The numbers that follow are not calculations or measurements: all are machine-learned estimates of what the specified method would give. Some random noise has been added.

ML-HSE | Mn on Si's site next to Sb on Ge's site in zinc-blende SiGe (F-43m, an ordered alloy) | E$_{bind}$ for neutral defects (positive if bound) | 1.6 eV
Density functional theory with ML-HSE puts the incremental interstitial binding energy for diamond-cubic Ge (Fd-3m) containing an interstitial hafnium atom attached to a vacancy with three S on neighbouring lattice sites (remark: all defects neutral) at about 3.19 eV.
The short answer is that the ML-HSE E<sub>bind</sub> for neutral defects (energy cost of separating the pair) for scandium replacing silicon complexed with indium replacing germanium (ScSi–InGe) in zinc-blende Si<sub>0.5</sub>Ge<sub>0.5</sub> (F-43m, No. 216, compositionally ordered alloy) is 0.5 eV.
In ML-HSE, the binding energy (positive if they attract) (between neutral defects) associated with the Ta–Na complex (Ta_Si–Naᵢ) in zinc blende Si₀.₅Ge₀.₅ (ordered alloy phase) is 0.50 eV.
For the binding energy (positive = bound) for neutral pair from neutral constituents for a complex of manganese substituting for silicon and yttrium substituting for silicon in zinc-blende Si0.5Ge0.5 (ordered alloy), the ML-HSE value is 1.2 eV.
Question: For a V_{Ge}-Mn_{Ge} pair in diamond-cubic Ge, what is the binding energy (positive if they attract) (between neutral defects) in ML-HSE? Answer: 1.7 eV.
Note on a vacancy whose nearest neighbours include two Se in diamond cubic Si (Fd-3m) after capturing the platinum interstitial: trapping energy (energy released when the neutral cluster binds one more neutral interstitial) with ML-HSE is 2.7 eV.
If you need the binding energy of the added interstitial for the complex formed when interstitial sodium joins the Ga3V cluster in diamond cubic silicon (remark: all defects neutral), ML-HSE gives about 2.25 eV.
